formula; functional; remark; valence band offset of the first layer with respect to the second layer [eV]
interface of PbZrO3 with KTaO3 on a (001) SrTiO3 substrate; an ML model of a dielectric-dependent hybrid + SOC; this method failed a lab check; 1.16
interface of KNbO3 with PbZr0.5Sn0.5O3 on a (001) Ba0.5Sr0.5Zr0.75Ti0.25O3 substrate; an ML model of a dielectric-dependent hybrid + SOC; this method failed a lab check; -0.40
interface of β-Al1.25In0.25Ga0.5O3 with β-Al0.5In0.25Ga1.25O3 on a (001) β-Al1.25In0.25Ga0.5O3 substrate; an ML model of a dielectric-dependent hybrid + SOC; this method failed a lab check; -0.29
interface of KNbO3 with Sr0.5Pb0.5Sn0.5Ti0.5O3 on a (001) SrTiO3 substrate; an ML model of a dielectric-dependent hybrid + SOC; this method failed a lab check; -0.92